Machine-learning estimates, not calculations

Calculations on tin on the zirconium site next to an extra, interstitial fluorine atom in monoclinic ZrO2 (space group P21/c) with ML-predicted HSE06 yield a binding energy (attraction positive) for Sn_Zr(-2) + F_i(-1) → Sn_Zr–F_i(-3) of 0.04 eV.
Calculations on a complex of C at an O site and a Li_i interstitial in α-quartz SiO2 with surrogate HSE06 yield a binding energy of the pair in charge state 0 of 1.79 eV.
Calculations on niobium in place of one cerium atom paired with a strontium atom occupying a cerium site in ceria (CeO2) (space group Fm-3m) with ML-HSE06 yield a pair binding energy for a Fermi level at mid-gap of 0.62 eV.
With surrogate HSE06, we obtain for the Cr_i-Mn_i complex in tetragonal GeO2 a binding energy of the neutral pair of 1.28 eV.
Calculations on the first-neighbour pair formed by Sc at a site normally held by Si and a single Mn interstitial in silicon with ML-predicted HSE06 yield a binding energy (positive if they attract) (Sc_Si(-1) + Mn_i(+2) → Sc_Si–Mn_i(+1)) of 1.44 eV.
With ML-estimated HSE06, we obtain for the Mo_Ga-H_i complex in 3C-GaP a binding energy associated with Mo_Ga(0) + H_i(-1) → Mo_Ga–H_i(-1) of 0.72 eV.
Calculations on Nb on the Ga site paired with Ti on the In site in CuAu-I ordered InGaAs2 (space group P-4m2) (an ordered alloy) with estimated HSE06 yield a binding energy for all-neutral constituents of 0.11 eV.
With ML-HSE06, we obtain for a complex of Zn at a site normally held by B and Mg at a site normally held by B at nearest-neighbour separation in BN (space group F-43m) an equilibrium binding energy at the valence band's top of 0.74 eV.